Rough figures, taken from calculations and perturbed at random

compound  space group  case  theory  remark  result
GaAs  F-43m  Ru migration by the interstitial mechanism, zinc-blende, charge 0, unpaired electrons: 2  approximate DFT-r2SCAN  The search reached its limit of time before it had tried every likely hop, so a lower path is likelier than usual  migration barrier (in all three dimensions) 0.23 eV
4H-silicon carbide  -  H–vacancy complex (Hᵢ–V_{Si})  approximate DFT-HSE06  v_Si–H_i can rearrange into a lower defect; v_Si can rearrange into a lower defect  binding energy (positive if they attract) (v_Si(-1) + H_i(+1) → v_Si–H_i(0)) 3.92 eV
m-zirconia  -  Ge–Ge complex (GeZr–GeZr)  approximate DFT-HSE06  -  binding energy (positive if they attract) (between neutral defects) 0.53 eV
molybdenite (molybdenum disulfide)  #194  vacancy–Se complex (VMo–SeS)  approximate DFT-HSE06  -  binding energy (positive if they attract) (Se_S(0) + v_Mo(-1) → Se_S–v_Mo(-1)) 0.15 eV
ferroelectric orthorhombic hafnium oxide  -  Ti–Sr complex (TiHf–SrHf)  approximate DFT-HSE06  the host may rearrange around Sr_Hf–Ti_Hf(0)  binding energy (positive if they attract) (Sr_Hf(0) + Ti_Hf(0) → Sr_Hf–Ti_Hf(0)) 0.84 eV
rhombohedral lanthanum aluminate  -  H–Ca complex (Hᵢ–Ca_{La})  approximate DFT-HSE06  -  binding energy (positive if they attract) (Ca_La(0) + H_i(+1) → Ca_La–H_i(+1)) 0.34 eV
bixbyite indium oxide  #206  Zn–Mo complex (ZnIn–MoIn)  approximate DFT-HSE06  -  transition level below conduction band (+2/+1) 0.84 eV
beta-Ga2O3  C2/m  S on O's site next to Zr on Ga's site  approximate DFT-HSE06  -  binding energy (positive if they attract) (S_O(0) + Zr_Ga(+1) → S_O–Zr_Ga(+1)) -0.6 eV
HZO  #7  Ti–Mg complex (TiHf–MgHf), ordered alloy phase  approximate DFT-HSE06  -  transition level above valence band (-3/-4) 5.02 eV
carbon  #227  Sn–Si complex (SnC–SiC)  approximate DFT-HSE06  -  binding energy (positive if they attract) (Si_C(0) + Sn_C(0) → Si_C–Sn_C(0)) -3.66 eV
zincblende gallium antimonide  #216  vacancy–Te complex (VSb–TeSb)  approximate DFT-HSE06  Te_Sb–v_Sb can rearrange into a lower defect; v_Sb(-1) can rearrange into a lower defect; v_Sb can rearrange into a lower defect  binding energy (positive if they attract) (Te_Sb(+1) + v_Sb(-1) + 2 e⁻ → Te_Sb–v_Sb(-2)) 0.71 eV
diamond-cubic germanium  #227  F–C complex (Fᵢ–C_{Ge})  approximate DFT-HSE06  -  binding energy (positive if they attract) (between neutral defects) 0.58 eV
α-quartz silica  -  Li–Sn complex (Liᵢ–Sn_{Si})  approximate DFT-HSE06  the host may rearrange around Sn_Si–Li_i(-1); the host may rearrange around Li_i(-1)  binding energy (positive if they attract) (Fermi level at the conduction band's bottom) 2.49 eV
diamond cubic Si  Fd-3m  Bi on Si's site next to a vacancy of Si  approximate DFT-HSE06  at or just beyond a band edge in HSE06  transition level above valence band (-1/-2) 1.18 eV
IGZO  #10  vacancy–N complex (VGa–NO), ordered alloy phase  approximate DFT-HSE06  the host may rearrange around N_O–v_Ga(+2); the host may rearrange around N_O–v_Ga(+1)  transition level above valence band (+2/+1) 2.1 eV
beta-silicon nitride  -  vacancy–Hf complex (VN–HfSi)  approximate DFT-HSE06  -  transition level above valence band (0/-1) 2.69 eV
h-BN  P63/mmc  Si on B's site next to interstitial H  approximate DFT-HSE06  -  transition level above valence band (+2/0) 1.55 eV
theta-Al2O3  C2/m  Hf on Al's site next to N on O's site  approximate DFT-HSE06  -  transition level above valence band (-1/-2) 6.18 eV
rutile titanium dioxide  -  vacancy–Mg complex (VO–MgTi)  approximate DFT-HSE06  sensitive to the host's soft mode  binding energy (positive if they attract) (between neutral defects) 5.55 eV
rocksalt magnesium oxide  -  H–Sc complex (Hᵢ–Sc_{Mg})  approximate DFT-HSE06  -  binding energy (positive if they attract) (between neutral defects) 3.68 eV
Si2N2O  Cmc21  Zr migration by the interstitial mechanism, orthorhombic, charge +2, unpaired electrons: 2  approximate DFT-HSE06  -  migration barrier (along [0 0 1]) 1.12 eV
wurtzite gallium nitride  #186  F–Ca complex (Fᵢ–Ca_{Ga})  approximate DFT-HSE06  Ca_Ga–F_i(+1) can rearrange into a lower defect; Ca_Ga–F_i(0) can rearrange into a lower defect; Ca_Ga–F_i can rearrange into a lower defect  transition level above valence band (+1/0) 0.76 eV
bulk 2H-tungsten disulfide  -  diffusion of interstitial Mg, charge state +2  approximate DFT-r2SCAN  -  migration barrier (within the (0 0 1) plane) 1.18 eV
cubic scandium oxide  #206  N–Mg complex (NO–MgSc)  approximate DFT-HSE06  -  binding energy (positive if they attract) (Mg_Sc(-1) + N_O(+1) → Mg_Sc–N_O(0)) 0.51 eV
w-aluminum nitride  -  Zr–Si complex (ZrAl–SiAl)  approximate DFT-HSE06  -  binding energy (positive if they attract) (Si_Al(+1) + Zr_Al(0) → Si_Al–Zr_Al(+1)) -0.03 eV
wurtzite beryllium oxide  -  Be-site vacancy (VBe)  approximate DFT-HSE06  -  transition level below conduction band (+1/0) 8.08 eV
ordered zincblende InGaAs₂  -  diffusion of interstitial Ca, charge state +2  approximate DFT-r2SCAN  -  migration barrier (within the (0 0 1) plane) 1.33 eV